Surrogate-model predictions

CuAu(110) [P4/mmm]/HfSiS(001) [P4/nmm] junction | ML-predicted r²SCAN+rVV10 | ideal work of separation: 1.04 J/m2
Ir(110) [Fm-3m]/PtF4(100) [Fdd2] junction | ML-predicted r²SCAN+rVV10 (remark: this method failed a lab check: work of separation) | ideal work of separation: 2.07 J/m2
I4/m Hf5Te4(110) on Pnma LaGaO3(001) | ML-predicted r²SCAN+rVV10 (remark: this method failed a lab check: work of separation) | ideal work of separation: 1.31 J/m2
Ru(10-10) [P6_3/mmc]/Zr2InN(0001) [P6_3/mmc] junction | ML-predicted r²SCAN+rVV10 | ideal work of separation: 5.34 J/m2
MgH2(100) [P4_2/mnm]/BN(0001) [P6_3/mmc] junction | ML-predicted r²SCAN+rVV10 | ideal work of separation: 0.2 J/m2
TiW(111) [Fd-3m] [bcc (111)]/NbN(100) [Fm-3m] junction | ML-predicted r²SCAN+rVV10 | ideal work of separation: 3.65 J/m2
W(111) [Im-3m]/Cu2HgSiSe4(010) [Pmn2_1] junction | ML-predicted r²SCAN+rVV10 (remark: this method failed a lab check: work of separation) | ideal work of separation: 2.64 J/m2
La(110) [Fm-3m]/HoMg(110) [Pm-3m] junction | ML-predicted r²SCAN+rVV10 | ideal work of separation: 1.87 J/m2
YRh2(111) [Fd-3m]/Bi2Te3(0001) [R-3m] junction | ML-predicted r²SCAN+rVV10 (remark: this method failed a lab check: work of separation) | ideal work of separation: 1.99 J/m2
Ni3Sn4(001) [C2/m]/VRh3(110) [Pm-3m] junction | ML-predicted r²SCAN+rVV10 | ideal work of separation: 3.62 J/m2
CoB(001) [Pnma]/TlBiTe2(0001) [R-3m] junction | ML-predicted r²SCAN+rVV10 (remark: this method failed a lab check: work of separation) | ideal work of separation: 0.9 J/m2
Fe(110)/Sc-terminated ScB2(0001) (aluminium diboride structure) interface | ML-predicted r²SCAN+rVV10 (remark: this method has passed no lab check, and failed one on pairs that react) | ideal work of separation: 3.88 J/m2
La(111) on MgF2(110) (rutile structure) | ML-predicted r²SCAN+rVV10 (remark: this method failed a lab check: a work of adhesion's change between two substrates) | ideal work of separation: 0.77 J/m2
Fm-3m Ba2MgWO6(100) on P-1 Nb2Se9(001) | ML-predicted r²SCAN+rVV10 | ideal work of separation: 0.56 J/m2
P4/mmm NbRu(111) on P6/mmm ScB2(10-11) | ML-predicted r²SCAN+rVV10 | ideal work of separation: 3.82 J/m2
Li(111) [Im-3m]/Cu(111) [Fm-3m] junction | ML-predicted r²SCAN+rVV10 | ideal work of separation: 1.96 J/m2
Pnma PdGe(111) on Fm-3m DyH2(111) | ML-predicted r²SCAN+rVV10 | ideal work of separation: 2.13 J/m2
Ba(110)/HfGeO4(112) (scheelite structure) interface | ML-predicted r²SCAN+rVV10 (remark: this method failed a lab check: a work of adhesion's change between two substrates) | ideal work of separation: 2.39 J/m2
NbN(10-10) [P-6m2]/TaAs(101) [I4_1md] junction | ML-predicted r²SCAN+rVV10 | ideal work of separation: 2.12 J/m2
PtIn2(110) [Fm-3m]/As(0001) [R-3m] junction | ML-predicted r²SCAN+rVV10 | ideal work of separation: 0.82 J/m2
Sr2TiO4(001) [I4/mmm]/NaHoS2(10-14) [R-3m] junction | ML-predicted r²SCAN+rVV10 | ideal work of separation: 1.4 J/m2
Nb5Te4(100) [I4/m]/Ag3AsS4(010) [Pmn2_1] junction | ML-predicted r²SCAN+rVV10 (remark: this method failed a lab check: work of separation) | ideal work of separation: 0.46 J/m2
R-3m Bi4Se3(0001) on P63/mmc Li3P(10-10) | ML-predicted r²SCAN+rVV10 (remark: this method failed a lab check: work of separation) | ideal work of separation: 0.41 J/m2
Cu(001)/MoSi2(110) (molybdenum disilicide structure) interface | ML-predicted r²SCAN+rVV10 (remark: this method has passed no lab check, and failed one on pairs that react) | ideal work of separation: 3.32 J/m2
V(111) [Im-3m]/Cu(100) [Fm-3m] junction | ML-predicted r²SCAN+rVV10 | ideal work of separation: 3.64 J/m2
FeRh(100) [Pm-3m]/Pt3Ge(211) [I4/mcm] junction | ML-predicted r²SCAN+rVV10 | ideal work of separation: 4.21 J/m2
CrB4(001) [Pnnm]/Al(111) [Fm-3m] junction | ML-predicted r²SCAN+rVV10 | ideal work of separation: 2.94 J/m2
BaAgSb(10-10) [P6_3/mmc]/Rb2PtCl6(110) [Fm-3m] junction | ML-predicted r²SCAN+rVV10 | ideal work of separation: 1.1 J/m2
TaSi2(10-10) [P6_422]/Tc(10-11) [P6_3/mmc] junction | ML-predicted r²SCAN+rVV10 | ideal work of separation: 4.93 J/m2
Fm-3m Ir2P(100) on Pnma HfSi(001) | ML-predicted r²SCAN+rVV10 | ideal work of separation: 5.11 J/m2
NdZn(100) [Pm-3m]/CuGaS2(110) [I-42d] junction | ML-predicted r²SCAN+rVV10 (remark: this method failed a lab check: work of separation) | ideal work of separation: 2.08 J/m2
Ca(111)/YAlO3(010) (orthorhombic perovskite structure) interface | ML-predicted r²SCAN+rVV10 (remark: this method failed a lab check: a work of adhesion's change between two substrates) | ideal work of separation: 2.72 J/m2